To the reader: each result here is what a machine-learned model estimates the named functional would give, not a calculation or measurement. Some random noise has been added.

For the binding energy (separated minus paired, all defects neutral) for the nearest-neighbour configuration of a single O vacancy and vanadium on the Ge sublattice in GeO2 (P3121), the estimated HSE06 value is -0.29 eV.
Estimated HSE06 | a pair of adjacent defects in La2O3 (P-3m1) comprising Ga substituting for La and the Mg_La substitutional defect | pair binding energy (neutral charge states, negative if unbound) | 1.0 eV
We consider the 1NN complex of an interstitial vanadium atom with an interstitial W atom in SiGe, for which the estimated HSE06 neutral binding energy (referenced to the two isolated neutral defects, positive if pairing is favoured) is 0.27 eV.
Estimated interstitial-to-cluster binding energy for a single Hf interstitial trapped by a single S4V defect in Si (remark: all defects neutral) (estimated HSE06): about 1.9 eV.
The estimated r2SCAN+rVV10 prediction for the relaxed work of separation (impurity left on the energetically preferred surface) of the Rh(001)/delafossite-type PdCoO2(01-12) interface after the addition of 4.6 atoms of C per square nanometre (remark: this method has passed no lab check, and failed one on pairs that react) is 2.0 J/m².
Estimated r2SCAN+rVV10 | an overlayer of Ag(001) on Ta-ended Ta2AlC(0001) (211 MAX structure) with 0.18 ML of Si at the buried interface (remark: this method has passed no lab check, and failed one on pairs that react) | interfacial work of separation | about 3.1 J/m2
The estimated HSE06 number for the stepwise interstitial binding energy of Si (Fd-3m) containing interstitial Ti attached to a cluster of three Mg substituted next to a vacancy (remark: all defects neutral) is about 2.3 eV.
Going by estimated r2SCAN, the interfacial segregation energy for Al at a site normally held by Si at the interface between amorphous Hf0.5Zr0.5O1.45N0.36 and Si(001) (remark: an idealized interface; a learned potential made the glass) should be about -0.85 eV.
The table lists the estimated r2SCAN dopant segregation energy for a single Mn interstitial at the interface of Si(111) with an overlayer of Hf5Ge3 (remark: an idealized interface) as -4.2 eV.
If estimated HSE06 is used for interstitial Mo and Hf on the Ge sublattice side by side in Ge (remark: all defects neutral), the resulting pairwise binding energy is 1.7 eV.
The predicted work of separation for the interface between Nb(110) and N-ended ε-Fe2N-type Ta2N(-12-11) containing 0.62 ML of O (remark: not checked against measurements), using estimated r2SCAN, is 2.26 J/m2.
The entry for the interface between Zn(0001) and W2C(101) (ζ-Fe2N structure) containing 8.2e14 F atoms per square centimetre (remark: not checked against measurements) records the estimated r2SCAN impurity-modified work of separation as 0.39 J/m2.
Q: What is the estimated r2SCAN+rVV10 work of adhesion (energy per area to part the interface into relaxed surfaces, leaving the impurity where the energy is lower) for the Rh(001)/rhombohedral trifluoride-type AlF3(10-10) junction incorporating 3.3 H atoms per square nanometre (remark: this method failed a lab check: a work of adhesion's change between two substrates)? A: 0.2 J/m².
When an extra W atom between lattice sites as a nearest neighbour of Sc at a site normally held by Ga in In0.5Ga0.5As, with In and Ga in alternate (001) planes (the real alloy is mostly random) is treated with estimated HSE06, the pair binding strength (energy by which the neutral pair lies below its separate neutral constituents) is 0.2 eV.
Going by estimated HSE06, the association energy (energy released on pairing, with all species neutral) for a pair of adjacent defects in bulk 2H-MoS2 comprising an extra Cr atom between lattice sites and an interstitial Mn atom should be 1.4 eV.
The estimated r2SCAN result for the separation energy per unit area (after relaxation, impurity kept on the side that minimizes the energy) of a film of Pt3Sn(111) on O-ended delafossite-type PdCoO2(0001) with S at an areal density of 11.2 nm^-2 at the interface (remark: not checked against measurements) is 0.15 J/m².
The bulk-to-interface segregation energy that estimated r2SCAN assigns to a single Mg atom replacing Si in the interfacial region of Mo/SiGe(001) (remark: an idealized interface) is -1.88 eV.
